Machine-learning estimates, not calculations

Vacancy-assisted Na on Ga sites (with V_Ga) in charge state +1 in GaSb in F-43m (zinc-blende) was studied in ML-r2SCAN, where its activation energy for migration equals 1.64 eV.
Interstitial Br in charge state +1 in ZrSiO4 (zircon-type) was studied in estimated r2SCAN, where its migration barrier equals 0.27 eV.
Within estimated r2SCAN, In on Si moving with a neighbouring V_Si in CoSi2 in Fm-3m (fluorite-type) is found to have a diffusion barrier of 2.27 eV.
Within ML-predicted r2SCAN, Pt migration by the interstitial mechanism in Sc2O3 in Ia-3 (bixbyite, charge 0) is found to have a migration barrier of 1.5 eV.
W(i) carrying total charge 0 in hafnon, HfSiO4 was studied in ML-estimated HSE06, where its migration barrier equals 1.05 eV.
The interstitial Hf atom in charge state +2 in 4H-SiC was studied in estimated r2SCAN, where its diffusion barrier equals 2.31 eV.
Within ML-predicted r2SCAN, interstitial F atoms in Ir in Fm-3m (fcc) is found to have a kinetic barrier to long-range diffusion of 1.37 eV.
Within ML-r2SCAN, Ta interstitial with charge +2 in β-Ga2O3 is found to have a rate-limiting migration barrier of 1.11 eV.
The -1 state of diffusing B interstitials in Cu2O in Pn-3m (cuprite) was studied in estimated r2SCAN, where its hopping barrier for long-range diffusion equals 1.21 eV.
Interstitially diffusing W [0] in α-Al2O3 was studied in surrogate r2SCAN, where its rate-limiting migration barrier equals 2.5 eV.
Ni migration by the interstitial mechanism in In2O3 in Ia-3 (bixbyite, charge +4) was studied in ML-estimated HSE06, where its migration enthalpy equals 1.6 eV.
Within ML-HSE06, the +1 state of interstitially diffusing In in BeO in P63mc (wurtzite) is found to have a migration enthalpy of 1.05 eV.
Within estimated HSE06, diffusing Sn interstitials carrying total charge +2 in ZnTe in F-43m (zinc-blende) is found to have a migration enthalpy of 0.97 eV.
Within ML-estimated r2SCAN, Sn_i with charge 0 in ZnO (wurtzite) is found to have a diffusion barrier of 0.97 eV.
Br(i)^-1 in SnO2 (rutile) was studied in ML-HSE06, where its migration energy equals 0.4 eV.
Ru migration by the interstitial mechanism in Si2N2O in Cmc21 (orthorhombic, charge 0) was studied in estimated r2SCAN, where its long-range migration barrier equals 0.77 eV.
Within surrogate r2SCAN, interstitial Fe diffusion in HfO2 in P21/c (monoclinic, charge +2) is found to have a migration barrier of 3.24 eV.
Within ML-predicted r2SCAN, vacancy-mediated Sr_Ge (V_Ge partner) [-6] in rutile GeO2 is found to have a migration barrier of 2.6 eV.
Within ML-estimated r2SCAN, vacancy-mediated strontium diffusion in BAs in F-43m (zinc-blende, on B's site, paired with a vacancy of B, charge +2) is found to have a migration barrier of 3.65 eV.
The Cl_O-V_O pair [+1] in La2O3 in P-3m1 (hexagonal) was studied in ML-predicted r2SCAN, where its diffusion barrier equals 2.63 eV.
Within ML-predicted r2SCAN, substitutional P on the N sublattice diffusing with a N vacancy, q = +3 in β-Si3N4 is found to have a migration barrier of 3.81 eV.
Y_int carrying total charge +3 in anatase TiO2 was studied in ML-estimated r2SCAN, where its activation energy for migration equals 1.21 eV.
Se migration by the vacancy mechanism in MgO in Fm-3m (rock-salt, on O's site, paired with a vacancy of O, charge -2) was studied in ML-estimated HSE06, where its migration enthalpy equals 5.03 eV.
Within estimated r2SCAN, Ru atom at an interstitial site, q = 0 in monoclinic ZrO2 is found to have an activation energy for migration of 2.56 eV.
Within ML-estimated r2SCAN, Sr migration by the vacancy mechanism in TiC in Fm-3m (rock-salt, on Ti's site, paired with a vacancy of Ti) is found to have a migration barrier of 4.74 eV.
C(i) carrying total charge +4 in ZnSe (zinc-blende) was studied in ML-estimated r2SCAN, where its migration barrier equals 1.46 eV.
The interstitial He atom in fcc Ag was studied in ML-estimated r2SCAN, where its migration enthalpy equals 0.14 eV.
Within ML-r2SCAN, Cr_int(+2) in LaAlO3 in R-3c (rhombohedral) is found to have a migration barrier of 1.65 eV.
Within ML-predicted r2SCAN, Hf_int carrying total charge +2 in SnO in P4/nmm (tetragonal) is found to have a migration energy of 1.33 eV.
Within estimated r2SCAN, Ru_Ge + V_Ge complex with charge -1 in germanium is found to have an activation energy for migration of 1.12 eV.
Within surrogate r2SCAN, interstitially diffusing Zr in charge state +2 in WSe2 (bulk 2H) is found to have an energy barrier for diffusion (excluding formation) of 1.72 eV.
Na migration by the interstitial mechanism in YOF in R-3m (rhombohedral, charge +1) was studied in estimated r2SCAN, where its hopping barrier for long-range diffusion equals 1.89 eV.